Q: What does ML-r²SCAN give for Bi3Pd on amorphous Al2O3 with 4.5 O/nm² between them (remark: a learned potential made the glass; this method failed a lab check)?
A: The effective metal work function is 5.08 eV.

Task: estimate the ML-r²SCAN result for a Ta3Ir electrode on amorphous SiO2 (remark: a learned potential made the glass; this method failed a lab check).
Answer: effective metal work function 4.06 eV

Q: What does ML-r²SCAN give for a Ba3Re electrode on amorphous Al2O3 (remark: a learned potential made the glass; this method failed a lab check)?
A: The effective metal work function is 3.23 eV.

Q: What does ML-r²SCAN give for a TaTc electrode on amorphous HfSiO4 (remark: a learned potential made the glass; this method failed a lab check)?
A: The effective metal work function is 4.21 eV.

Task: estimate the ML-r²SCAN result for CoNb on amorphous HfO2 (remark: a learned potential made the glass; this method failed a lab check).
Answer: effective metal work function 3.82 eV

Q: What does ML-r²SCAN give for crystalline Sn3Mo on amorphous ZrO2 (remark: a learned potential made the glass; this method failed a lab check)?
A: The effective metal work function is 4.19 eV.

Q: What does ML-r²SCAN give for a crystalline Ta3ScN4 electrode on amorphous HfSiO4, with 4.5 O/nm² at the interface (remark: a learned potential made the glass; this method failed a lab check)?
A: The effective metal work function is 4.83 eV.

Task: estimate the ML-r²SCAN result for Sr3Ti on amorphous HfO2 (remark: a learned potential made the glass; this method failed a lab check).
Answer: effective metal work function 3.25 eV

Task: estimate the ML-r²SCAN result for a crystalline W3YN4 electrode on amorphous SiO2 (remark: a learned potential made the glass; this method failed a lab check).
Answer: effective metal work function 3.92 eV

Q: What does ML-r²SCAN give for NbNi on amorphous ZrO2 (remark: a learned potential made the glass; this method failed a lab check)?
A: The effective metal work function is 4.00 eV.

Q: What does ML-r²SCAN give for a crystalline Zn electrode on amorphous Al2O3 (remark: a learned potential made the glass; this method failed a lab check)?
A: The effective metal work function is 4.03 eV.

Q: What does ML-r²SCAN give for an AgOs electrode on amorphous ZrO2 (remark: a learned potential made the glass; this method failed a lab check)?
A: The effective metal work function is 4.04 eV.

Q: What does ML-r²SCAN give for a TcFe electrode on amorphous Al2O3 (remark: a learned potential made the glass; this method failed a lab check)?
A: The effective metal work function is 4.30 eV.

Task: estimate the ML-r²SCAN result for a NiTc electrode on amorphous HfO2 (remark: a learned potential made the glass; this method failed a lab check).
Answer: effective metal work function 4.25 eV

Task: estimate the ML-r²SCAN result for a Pt3Pb electrode on amorphous ZrO2, with 2 O/nm² at the interface (remark: a learned potential made the glass; this method failed a lab check).
Answer: effective metal work function 5.13 eV

Task: estimate the ML-r²SCAN result for a crystalline Ti3HfN4 electrode on amorphous ZrO2, with 2 O/nm² at the interface (remark: a learned potential made the glass; this method failed a lab check).
Answer: effective metal work function 3.95 eV